# Properties predicted by machine learning for known or invented materials

| compound | symmetry | method | surface energy σ [J/m2] |
|---|---|---|---|
| Fe8Bi3OsPb(111) | Fm-3m | ML-r2SCAN | 0.73 |